According to ML-r2SCAN meta-GGA, Zn5SrIn3 [P63/mcm] has an interband ε2 at 0.5 eV of 143.
At the ML-r2SCAN meta-GGA level, Fe3Hf2Zn3 [#47] shows an interband ε2 at 0.5 eV of 63.
According to ML-r2SCAN meta-GGA, Zr2PdPtZn4 [#38] has an interband ε2 at 0.5 eV of 69.
According to ML-r2SCAN meta-GGA, CuNiPdPt [#123] has an interband ε2 at 0.5 eV of 77.
According to ML-r2SCAN meta-GGA, ZrCu4Zn6 [#187] has an interband ε2 at 0.5 eV of 119.
According to ML-r2SCAN meta-GGA, Sr2LaAg3 [#221] has an interband ε2 at 0.5 eV of 62.
According to ML-r2SCAN meta-GGA, CaNiMn [#99] has an interband ε2 at 0.5 eV of 45.
At the ML-r2SCAN meta-GGA level, Pt6Cu5Au [Immm] shows an interband ε2 at 0.5 eV of 90.
According to ML-r2SCAN meta-GGA, Y4FeCu2Ga [R-3m] has an interband ε2 at 0.5 eV of 69.
According to ML-r2SCAN meta-GGA, Zr2Au3 [#83] has an interband ε2 at 0.5 eV of 43.
According to ML-r2SCAN meta-GGA, DyNiIn2 [#63] has an interband ε2 at 0.5 eV of 34.
At the ML-r2SCAN meta-GGA level, InPd6Cu6 [#71] shows an interband ε2 at 0.5 eV of 62.
At the ML-r2SCAN meta-GGA level, MgPt4Zn2Sn [#123] shows an interband ε2 at 0.5 eV of 37.
At the ML-r2SCAN meta-GGA level, Ca2CuV3As4 [#115] shows an interband ε2 at 0.5 eV of 24.
At the ML-r2SCAN meta-GGA level, Al2ZnN [Pm] shows an interband ε2 at 0.5 eV of 17.
At the ML-r2SCAN meta-GGA level, Rh2CuMo3 [#65] shows an interband ε2 at 0.5 eV of 84.